Estimates, from a fitted model

# ML-estimated dielectric constant; ML-estimated band gap [electronvolts]; ML-estimated room-temperature thermal conductivity [W m⁻¹ K⁻¹]; ML-estimated atomic volume [Å³]; ML-estimated formation enthalpy [eV/at.]
SrGaAsO: 13, 1.79, 3.64, 20.8, -1.8
SrCoH4: 12, 1.91, 3.23, 10.63, -0.40
Fe₃Li₄Nd₃O₁₁: 22, 2.17, 3.74, 11.27, -2.6
Ca2P2Se3O2: 16, 2.25, 1.62, 21.1, -1.7
NdLuO₃: 24, 5.43, 2.43, 14.19, -3.8
Si₃Sc₄O₁₂: 10, 6.56, 8.7, 11.36, -3.6
Ca₂Ta₂SeN₂O₆: 21, 2.19, 1.53, 14.37, -2.4
Ca₂MgMoO₆: 20, 2.75, 3.31, 11.52, -2.9